Estimated by a model fitted to DFT

We ran ML-estimated r2SCAN+rVV10 on NbAu₂(101̄1) on titanium disilicide (001) [Cmcm] and found that its interface separation energy is 3.13 J m-2.